Surrogate-model predictions

Formula  Space group  Case  Theory  Remark  Result
wurtzite AlN  P6₃mc, no. 186  (In_{Al} + Oᵢ) complex  ML-estimated HSE06  -  association energy for Fermi energy at the conduction band edge (energy cost of separating the pair) 0.23 eV
wurtzite GaN  -  (Nb_{Ga} + Sr_{Ga}) complex  ML-predicted HSE06  -  association energy for (Nb_{Ga}–Sr_{Ga})× formed from Nb_{Ga}• + Sr_{Ga}′ (energy cost of separating the pair) 0.72 eV
cubic Y₂O₃  Ia3̄, no. 206  (Be_{Y} + Te_{O}) complex  surrogate HSE06  -  association energy for (Be_{Y}–Te_{O})••• formed from Be_{Y}• + Te_{O}•• (energy cost of separating the pair) 3.82 eV
4H-SiC  -  Si antisite on the C site next to interstitial vanadium  ML-estimated HSE06  shallow levels aren't counted  E_CBM - E(3+/2+) 2.21 eV